ML-RPBE predicts that the (110) surface of Hf2MnPt9 in P4/mmm has an E_ad of H using RPBE of -0.51 eV. an ML model of the study of adsorption in HSE06 (starting from r2SCAN's structures) predicts that the (101) facet of HfNiGe in Pnma has a CO adsorption energy (HSE06) of -2.30 eV. ML-RPBE gives the (11-20) surface of Ti2Ta3Mo4 in P-3m1 a ΔE_OH* (RPBE) of -1.72 eV. ML-r2SCAN meta-GGA predicts that the (001) facet of YbMn₄Al₈ in I4/mmm has a C adsorption energy (r2SCAN) of 1.78 eV. ML-r2SCAN meta-GGA gives the (001) surface of Fe12LiP8Te3 in P4mm an O adsorption energy (r2SCAN) of 1.06 eV. ML-RPBE predicts that the (111) facet of Mg₃Pt₂₀C₆ in Fm3̄m has an E_ad of O using RPBE of 0.41 eV. ML-RPBE gives the (001) surface of Ru3PdB2 in P-1 an E_ad of N using RPBE of -0.37 eV. an ML model of the study of adsorption in HSE06+D4 (starting from r2SCAN's structures) predicts that the (102) facet of AgMg₂InTe₄ in I4̄2m has an E_ads of CO (HSE06+D4) of -0.53 eV. ML-RPBE gives the (111) facet of Pt₃Sn in Pm3̄m an E_ad of H using RPBE of -0.52 eV. ML-RPBE gives the (11-23) surface of CoTiO3 in R-3 an E_ad of H using RPBE of 0.23 eV. ML-BEEF-vdW, on RPBE's structures predicts that the (001) facet of YCo₂Sb₂ in P4/nmm has an energy of adsorption E_ad of hydrogen at the BEEF-vdW level of -0.33 eV. ML-RPBE predicts that the (10-10) surface of Rh10YP3 in P-3m1 has an E_ad of N using RPBE of -0.28 eV.